Surrogate-model predictions

{"compound": "K2SO4(100)/Mg2GeO4(111) stack", "method": "ML-r²SCAN+rVV10", "interface separation energy [J m-2]": 1.38}